Estimates, from a fitted model

HgK2SiO4 | ML-estimated highest optical mode frequency | 850 cm-1
TlGeTe2 (P-1) | ML-estimated thermal conductivity | 0.64 W/(m K)
BeI1.6Cl0.4 | ML-estimated highest optical mode frequency | 680 cm-1
NaIn13 | ML-estimated formation enthalpy | -0.10 eV/atom